Surrogate-model predictions

Calculations on the As$_{N}$-Se$_{N}$ complex in h-boron nitride with estimated DFT-HSE06 (remark: shallow levels aren't counted) yield a transition level ε(-/0) measured from the VBM of 5.13 eV.
With estimated DFT-r2SCAN, we obtain for vacancy-assisted diffusion of substitutional Hf on Zn sites in zincblende zinc selenide (F$\bar{4}$3m, #216) (doubly negative) a migration barrier of 1.64 eV.
Calculations on the Na$_{Mo}$-Se$_{S}$ complex in 2H-molybdenum disulphide (P6$_{3}$/mmc, #194) with ML-DFT-HSE06 (remark: shallow levels aren't counted) yield a transition level ε(2-/-) measured from the VBM of 0.76 eV.
With ML-estimated DFT-HSE06, we obtain for the Cd$_{Hf}$-Nb$_{Hf}$ complex in o-hafnia (Pca2$_{1}$, #29) (remark: shallow levels aren't counted) a transition level ε(5-/4-) measured from the VBM of 5.98 eV.
With estimated DFT-HSE06, we obtain for the F$_{O}$-N$_{i}$ complex in β-gallium(III) oxide (C2/m, #12) (remark: shallow levels aren't counted) a transition level ε(0/+) measured down from the CBM of 2.27 eV.
With ML-DFT-HSE06, we obtain for the V$_{C}$-Fe$_{i}$ complex in 4H-silicon carbide (P6$_{3}$mc, #186) (remark: shallow levels aren't counted) a transition level ε(0/+) measured from the VBM of 1.73 eV.
Calculations on Sr on Hf's site next to interstitial F in HfZrO4 (Pc) (an ordered alloy) with surrogate DFT-HSE06 yield a pair binding energy for (Sr$_{Hf}$-F$_{i}$)$^{0}$ from Sr$_{Hf}^{0}$ + F$_{i}^{0}$ (> 0 is attractive) of 1.48 eV.
Calculations on Cl on O's site next to Ga on Be's site in wurtzite BeO (P63mc) with estimated DFT-HSE06 (remark: shallow levels aren't counted) yield a transition level ε(0/2+) measured from the VBM of 5.99 eV.
Calculations on Ta on Ga's site next to interstitial F in wurtzite GaN (P63mc) with surrogate DFT-HSE06 (remark: shallow levels aren't counted) yield a transition level ε(0/+) measured from the VBM of 2.86 eV.
Calculations on the Be$_{Al}$-Ca$_{Al}$ complex in α-aluminum oxide (R$\bar{3}$c, #167) with ML-predicted DFT-HSE06 (remark: shallow levels aren't counted) yield a transition level ε(0/+) measured from the VBM of 0.92 eV.
With estimated DFT-HSE06, we obtain for a vacancy of P next to interstitial Be in zinc-blende InP (F-43m) a pair binding energy for (V$_{P}$-Be$_{i}$)$^{+}$ from V$_{P}^{-}$ + Be$_{i}^{2+}$ (> 0 is attractive) of 1.68 eV.
With ML-predicted DFT-HSE06, we obtain for the B$_{Ge}$-Cl$_{O}$ complex in α-quartz germania a pair binding energy for (B$_{Ge}$-Cl$_{O}$)$^{+}$ from B$_{Ge}^{0}$ + Cl$_{O}^{+}$ (> 0 is attractive) of 1.06 eV.